{"formula": "fcc Pt(111)/orthorhombic Si2N2O(110)", "xc": "ML-r2SCAN+rVV10 with HSE06 band edges", "remark": "this method failed a lab check", "ΦBn [eV]": 4.58}
{"formula": "Ba2B4S13", "sg": "P21/c", "case": "At on S's site", "xc": "ML-HSE", "remark": "further charges may be stable", "acceptor level (0/-) above Ev [eV]": 1.29}
{"formula": "orthorhombic ScTi2In", "sg": "Immm", "xc": "ML-r²SCAN", "formation enthalpy [eV atom⁻¹]": -0.22}
{"formula": "Al0.63Si0.37O0.808N0.585 glass", "xc": "ML-r²SCAN", "remark": "a learned potential made the glass", "static dielectric constant ε0": 8.5}
{"formula": "monoclinic Ga2SbAsSe2", "sg": "P21", "xc": "ML-HSE", "predicted VBM–CBM gap [eV]": 1.67}
{"formula": "(Nb2O5)0.709(SrO)0.291 glass", "xc": "ML-r²SCAN", "remark": "a learned potential made the glass", "static dielectric constant ε0": 21.4}
{"formula": "69HfO2·14.9Al2O3·16.1TiO2 glass", "xc": "ML-r2SCAN with HSE06's shift", "remark": "a learned potential made the glass; this method failed a lab check", "predicted Tauc gap [eV]": 4.32}
{"formula": "triclinic Rb8Zr21Sn3C16S16", "sg": "P1", "xc": "ML-r²SCAN", "incompressibility [GPa]": 61}
{"formula": "Al0.74B0.22Si0.04O0.776N0.496 glass", "xc": "ML-r2SCAN+rVV10", "remark": "a learned potential made the glass", "formation energy [eV atom⁻¹]": -2.29}
{"formula": "tetragonal NiZnGa4(112) slab", "sg": "I4/mcm", "xc": "ML-r²SCAN", "work function Φ [eV]": 4.28}
{"formula": "hexagonal B8Se3S9", "sg": "P63/mmc", "xc": "ML-r²SCAN", "incompressibility [GPa]": 26.4}
{"formula": "cubic Ti6IrTh(312) slab", "sg": "Pm-3", "xc": "ML-GGA-PBEsol", "work function Φ [eV]": 3.44}
{"formula": "rhombohedral LiMgInTeO6", "sg": "R3", "xc": "ML-r2SCAN+U", "electron effective mass [m_0]": 0.38}
{"formula": "orthorhombic Pd5Cu2", "sg": "Imma", "xc": "ML-r²SCAN", "bare plasma frequency ωpl [eV]": 4.68}
{"formula": "trigonal BAsO3Se", "sg": "P31", "xc": "ML-r2SCAN+rVV10", "predicted VBM–CBM gap [eV]": 2.46}
{"formula": "triclinic Rb2Co(H2P2O7)2·2H2O", "sg": "P-1", "xc": "ML-r2SCAN+U and HSE06", "εs": 5.29}